crystal & space group & theory & bulk-to-shear modulus ratio \\
\hline
monoclinic TaCo₁₂B₂Mo₇ & P2₁, no. 4 & ML-r²SCAN & 2.1 \\
CuCa14Li & P4/mmm & ML-r²SCAN & 2.2 \\
tetragonal MgPd₅As & P4/mmm, no. 123 & ML-r²SCAN & 2.6 \\
MnRuPdSn & R-3m & ML-r²SCAN & 2.9 \\
cubic double perovskite barium yttrium tantalate & - & ML-r²SCAN & 1.7 \\
tetragonal ScNb₂Si₂ & P4/mbm, no. 127 & ML-r²SCAN & 1.4 \\
cubic Sr₄La₄Al₁₄Ga₂Rh & Im3̄m, no. 229 & ML-r²SCAN & 1.5 \\
CaTa2TeO8 & C2/m & ML-r²SCAN & 1.8 \\
tetragonal ScPd₉Bi₂ & P4/mmm, no. 123 & ML-r²SCAN & 3.0 \\
orthorhombic Ba₅Y₈Mn₄O₂₁ & Pna2₁, no. 33 & ML-r2SCAN+U & 2.0 \\
orthorhombic La₂Ni₂Ag & Cmmm, no. 65 & ML-r²SCAN & 3.8 \\
orthorhombic Co₉Rh₃C₄ & C222, no. 21 & ML-r²SCAN & 2.5 \\
La2Nb2Ge2O11 & P21/c & ML-r²SCAN & 2.3 \\
hexagonal Gd₃Ga & P6̄2m, no. 189 & ML-r²SCAN & 1.9 \\
C3H3N7O3 & P-1 & ML-r2SCAN+rVV10 & 2.1 \\
Ca4TaP4 & P42/nmc & ML-r2SCAN+rVV10 & 2.1 \\
monoclinic ZrNiRhPt & P2/c, no. 13 & ML-r²SCAN & 2.2 \\
monoclinic Mn₃Zn₄Pd₉Pt₅ & Pc, no. 7 & ML-r²SCAN & 3.0 \\
NdCuW2O8 & P-1 & ML-r²SCAN & 2.2 \\
tetragonal NbNi₂B₂ & I4/mmm, no. 139 & ML-r²SCAN & 1.6 \\
orthorhombic BaAl₄O₇ & Pnma, no. 62 & ML-r²SCAN & 1.3 \\
Li5SiAsP2 & C2 & ML-r²SCAN & 1.4 \\
orthorhombic Sc₆Mg₅Sb & Cmmm, no. 65 & ML-r²SCAN & 2.0 \\
monoclinic SnPdRu₂Se₅ & Cc, no. 9 & ML-r2SCAN+rVV10 & 2.0 \\
trigonal Sr₂Bi₂Se₂Te₃ & P3̄1m, no. 162 & ML-r²SCAN & 1.6 \\
cubic NiPdPtAl & F4̄3m, no. 216 & ML-r²SCAN & 3.7 \\
cubic Ti₇GeC₈ & Fm3̄m, no. 225 & ML-r²SCAN & 1.4 \\
hexagonal Mn₉Nb & P6₃mc, no. 186 & ML-r²SCAN & 1.22 \\
Y6PS5 & C2/m & ML-r²SCAN & 1.8 \\
FrK5I6 & C2/m & ML-r2SCAN+rVV10 & 2.1 \\
trigonal La₂Ag₃RuIn₂ & P3m1, no. 156 & ML-r²SCAN & 3.0 \\
MoRe4C3 & P-6m2 & ML-r²SCAN & 1.5 \\